Approximate values: calculated results with some random noise added.

In the case of La on Hf's site next to interstitial Li in monoclinic HfO2 (P21/c), the (0/+1) charge transition level above the VBM from approximate r2SCAN is about -0.03 eV.
Next is the Cu Σ5(310) grain boundary with S at interstitial site 1, where approximate r2SCAN (Ansatz, on a learned potential's structure, coarse mesh) puts the average segregation energy per defect at about -0.7 eV.
Checked the approximate HSE06 metastable (−5/−4) charge transition level below the CBM for an oxygen–lanthanum divacancy (VO–VLa) in hexagonal La₂O₃ (P3̄m1, trigonal) (remark: v_La–v_O(-5) may not be converged) and got about -0.34 eV.
Checked the approximate PBE0 (0/+1) charge transition level above the VBM for Zn at the Al position complexed with Ca at the Al position (ZnAl–CaAl) in w-AlN and got 1.1 eV.
Here the metastable (0/+1) charge transition level below the CBM for an O vacancy defect complexed with F at the O position (VO–FO) in hafnon (HfSiO₄) is given by approximate HSE06 as 1.56 eV.
Going by approximate r2SCAN, the energy of the highest-lying transition state in which the impurity atom moves for migration of the As_{Si}–Vac_{Si} pair in diamond-cubic Si (q=0, unpaired electrons: 1) should be 1.1 eV.
Applied to the InₓAl₁₋ₓAs (x = 0.125)–InₓGa₁₋ₓP (x = 0.375) heterointerface, coherently strained to (001)-oriented GaAs, approximate HSE06+SOC gives the barrier height for electrons going from In₀.₁₂₅Al₀.₈₇₅As to In₀.₃₇₅Ga₀.₆₂₅P as 0.01 eV.
Within the approximate HSE06 approximation, the barrier height for electrons going from GaSb to InAs for the interface between InAs and the GaSb(001) substrate takes the value -0.82 eV.
Within approximate HSE06, the metastable (+1/+2) charge transition level below the CBM for N at the O position complexed with Al at the Ga position (NO–AlGa) in monoclinic Ga₂O₃ comes to about 3.58 eV.
[approximate r2SCAN+rVV10] The energy per unit area to separate the interface into unrelaxed slabs for IrO₂(110)/arsenene monolayer (remark: the sheet didn't stay whole) is about 1.30 J/m2.
Estimated migration barrier within the (0 0 1) plane for interstitial Be diffusion in ordered zinc-blende InGaAs₂ (q=+2) (approximate HSE06): about 0.29 eV.
Q: What is the approximate HSE06+SOC barrier height for holes going from Al₀.₀₆₂₅Ga₀.₉₃₇₅N to In₀.₁₈₇₅Al₀.₈₁₂₅N for the AlₓGa₁₋ₓN (x = 0.0625)–InₓAl₁₋ₓN (x = 0.1875) heterointerface, coherently strained to (101̄0)-oriented GaN (remark: this method failed a lab check: barrier for holes)? A: 0.1 eV.
In this work, the barrier height for holes going from WS₂ to Dy₀.₆Al₀.₄O₁.₅ for amorphous Dy0.6Al0.4O1.5 on monolayer WS2 (remark: a learned potential made the glass; this method failed its lab check; 4f levels left out) at the approximate r2SCAN with hybrid band edges level is about 1.51 eV.
Note that the approximate r2SCAN+rVV10 with HSE06 band edges n-type barrier height for Ru(101̄0) deposited on cubic GeTe(100) (remark: this method failed a lab check: a barrier's change between two metals on one substrate) is about -0.28 eV.
For a system consisting of migration of the Mo_{W}–Vac_{W} pair in bcc W, the approximate r2SCAN energy of vacancy formation is 3.6 eV.
In the approximate r2SCAN description of migration of the Pd_{Ag}–Vac_{Ag} pair in fcc Ag, the energy barrier for three-dimensional migration is 0.85 eV.
